- V3Pt in contact with InAlP2(110): ML-r2SCAN interface energy per unit area 0.81 J m⁻²
- LiMn2GaTe4 (I-42m): ML-HSE06+D3 predicted VBM–CBM gap 2.33 eV
- CdAl2S4 (cadmium aluminum sulfide) (P2_12_12), (221)-oriented surface: ML-r2SCAN ionisation energy 6.42 eV
- monolayer MoSe2 on Ta2Se: ML-r²SCAN+rVV10 ideal work of separation (unrelaxed) 0.35 J m⁻²
- Ni3Sb2S8 (P-3m1): ML-r²SCAN and r²SCAN+rVV10 electronic dielectric constant 9.9
- HfW3 intermetallic (Immm), (11-1)-oriented surface: ML-r2SCAN E_vac − E_F 3.88 eV
- amorphous Ag30Sc27Si24W19 oxide: ML-r²SCAN+rVV10 (remark: a learned potential made the glass) formation energy per atom (E_form) -2.59 eV atom⁻¹
- PtSnSe3 (Pnma): ML-r²SCAN+rVV10 (remark: without LO-TO splitting) highest phonon wavenumber at q = 0 (without LO–TO splitting) 229 cm⁻¹
- non-crystalline Si27.2Mg11.7O51.4N9.8: ML-r²SCAN+rVV10 (remark: a learned potential made the glass) Young's modulus (Y) 104 GPa
- Pd3Hf on amorphous Al2O3: ML-r2SCAN (remark: a learned potential made the glass) work of separation W_sep without relaxation 1.49 J m⁻²
- ordered CaSi1.75Ge0.25Ag2 (P-3m1): ML-r2SCAN E_f -0.23 eV atom⁻¹
- SrSe2O5 (P21/c), C on O's site: ML-r²SCAN with HSE06 band edges (remark: further charges may be stable) transition level ε(-/0) measured from the VBM 3.35 eV
- interface of In0.4375Ga0.5625As0.625P0.375 with In0.375Al0.5Ga0.125As, coherently strained to (001)-oriented InAs0.8125Sb0.1875: ML-HSE06 + spin-orbit coupling (remark: this method failed a lab check) valence band offset (In0.4375Ga0.5625As0.625P0.375 relative to In0.375Al0.5Ga0.125As) 0.17 eV
- monolayer MoSSe (Se side down) on Rh(100): ML-r²SCAN+rVV10 ideal work of separation (unrelaxed) 1.57 J m⁻²
- hexagonal NbSe2(0001) grown on cubic BAs(110): ML-r²SCAN+rVV10 (remark: this method failed a lab check) work of separation per unit area 0.34 J m⁻²
- HfFe2CuC2O4F12 (132) surface (P-1): ML-r²SCAN+rVV10 γ_surf 0.49 J m⁻²
- Ca8Co2Cu (Cm): ML-r2SCAN unscreened plasma frequency 1.74 eV
- amorphous Si23As6Se71: an ML model of a learned potential ρ 3.34 g/cm^3
- MgV3O7 (magnesium vanadium oxide) (Pnma): ML-r²SCAN+U and HSE06 low-frequency dielectric constant 8.5
- Cd2MgTe3 (Cc), interstitial Cd: ML-r²SCAN+rVV10 with HSE06 band edges (remark: further charges may be stable) transition level ε(0/+) measured from the VBM 1.63 eV
- ScZrAl2 intermetallic (P4/mmm): ML-r2SCAN predicted VBM–CBM gap 0.00 eV
- CdP2 (P43212), interstitial Li: an ML model of the study of a defect (r²SCAN, against HSE06's band edges) (remark: further charges may be stable) ΔE_f of the defect at midgap under optimal growth conditions for its formation 0.64 eV
- amorphous Al56Hf27Zr17 oxide: ML-r²SCAN with HSE06's shift (remark: a learned potential made the glass; this method failed a lab check) predicted optical band gap (Tauc) 5.56 eV
- monolayer phosphorene on Rh(111): ML-r²SCAN+rVV10 ideal work of separation (unrelaxed) 3.84 J m⁻²